Calculated results with some random noise added

{"formula": "HfO2", "sg": "Pca21", "case": "Si on Hf's site next to a vacancy of O", "xc": "approximate hybrid DFT (HSE06)", "ε(+1/0) − E_v [eV]": 4.14}